Estimates, from a fitted model

Columns: ML-estimated enthalpy of formation ΔH_f [eV/at.]; ML-estimated melting point T_m [K]; ML-estimated incompressibility [GPa]; ML-estimated room-temperature thermal conductivity [W/(m K)]
In9Te2, -0.14, 540, 34.6, 15
Ba12Ti3B2N14, -1.16, 1500, 65, 1.4
ScZn4, -0.34, 1200, 86, 42
NaTe, -0.80, 820, 17.5, 1.0
SeF, -0.97, 320, 11.2, 1.6
RbP3Ag2O9, -2.08, 930, 45.5, 1.2
Ba3Al2Ge3O12, -2.87, 1800, 93, 2.9
CuH8Br2O4, -0.92, 510, 21.2, 2.0
Ti3MnZn2O9, -2.77, 1600, 172, 2.8
Ba3Na2Zn4Br4Cl12, -2.03, 770, 23.7, 0.53
AlCd, 0.04, 660, 64, 120
C15 EuIr2, -0.58, 2100, 175, 11
Ni3Rh, -0.02, 1700, 201, 90
NaNi2Br5, -0.96, 880, 20.2, 1.4
CsIn6ClO12, -1.66, 1500, 110, 2.3
HfSe, -1.28, 2400, 141, 6.5